# Properties predicted by machine learning for known or invented materials (not calculations)

[ML-r²SCAN+rVV10 with HSE06 band edges] 1L arsenene/ZrN(100) interface (remark: this method failed a lab check): n-type barrier height = 0.31 eV